A fitted model's guesses for materials that may not exist

crystal & space group & case & theory & remark & transition level above valence band (+1/0) [eV] \\
\hline
Zn2TiO4 & P4322 & F on O's site & ML-DFT-HSE06 & further charges may be stable & 3.6 \\
Li2PdO2 & Immm & interstitial H & ML-DD-RSH-CAM & further charges may be stable & 2.7 \\
ordered Cs0.75K0.25S & #25 & sulfur vacancy defect & ML-r2SCAN+rVV10 with HSE06 band edges & further charges may be stable & 0.3 \\
La6Ti2Si2Pb2O19 & #52 & tantalum atom occupying a titanium lattice site & ML-DD-RSH-CAM & further charges may be stable & 4.1 \\
Pt3Ca2O8 & #166 & samarium atom occupying a calcium lattice site & ML-DD-RSH-CAM & further charges may be stable; 4f levels left out & 2.6 \\
α-trilithium hexafluoroaluminate & - & oxygen atom occupying a fluorine lattice site & ML-r2SCAN with HSE06 band edges & further charges may be stable & 2.1 \\
MoZnTeO6 & #18 & oxygen self-interstitial & ML-r2SCAN+rVV10 with HSE06 band edges & further charges may be stable & 1.1 \\
Ag3Cu2Ga3Cd4O12 & #2 & silicon atom occupying a gallium lattice site & ML-r2SCAN with HSE06 band edges & further charges may be stable & 1.6 \\
InZn3CuS5 & #1 & aluminum atom occupying a zinc lattice site & ML-DFT-HSE06 & further charges may be stable & 2.2 \\
ZnCs3H5 & #140 & aluminum atom occupying a zinc lattice site & ML-DFT-HSE06 & further charges may be stable & 3.2 \\
potassium metatitanate (K2TiO3) & #63 & chromium atom occupying a titanium lattice site & ML-r2SCAN with HSE06 band edges & further charges may be stable & 2.5 \\
CdNa2GeS4 & #31 & cadmium antisite on the sodium site & ML-DFT-HSE06 & further charges may be stable & 2.9 \\